Surrogate-model predictions

1. HfO2 (Pca21), Sr-on-Hf substitution immediately neighbouring a single Mn interstitial: ML-predicted HSE06 complex binding energy, Sr_Hf(-2) + Mn_i(-2) → Sr_Hf–Mn_i(-4) -0.19 eV